Properties predicted by machine learning (not calculations):

* strontium lanthanum nitride (Sr3La2N4) in C2/c, #15: ML-r2SCAN meta-GGA enthalpy of formation -1.02 eV per atom
* intermetallic Zr2CuGa3 in Cm, #8: ML-r2SCAN meta-GGA enthalpy of formation -0.59 eV per atom
* sodium iron boride (NaFe4B4) in P4_2/n, #86: ML-r2SCAN meta-GGA enthalpy of formation -0.05 eV per atom
* BaGa2Si2O8 in C2/c: ML-r2SCAN meta-GGA enthalpy of formation -2.77 eV per atom
* MnIn7ReSiB4 in P3, #143: ML-r2SCAN meta-GGA enthalpy of formation -0.01 eV per atom
* zirconium iridium silicide (Zr2Ir3Si) in R-3m, #166: ML-r2SCAN meta-GGA enthalpy of formation -1.00 eV per atom
* sodium copper gallium oxide (NaCu7Ga8O16) in P1, #1: ML-r2SCAN meta-GGA enthalpy of formation -1.43 eV per atom
* K3CoO2 in P21/c: ML-r2SCAN+U enthalpy of formation -1.23 eV per atom
* NaNbTe2 in P21/m: ML-r2SCAN+rVV10 enthalpy of formation -0.74 eV per atom
* La4BiSb2Te in P-3, #147: ML-r2SCAN+rVV10 enthalpy of formation -1.56 eV per atom
* Ca3GaCuSi2Pd2 in Pnma, #62: ML-r2SCAN meta-GGA enthalpy of formation -0.66 eV per atom
* barium magnesium arsenide (BaMg4As2) in C2/m, #12: ML-r2SCAN+rVV10 enthalpy of formation -0.68 eV per atom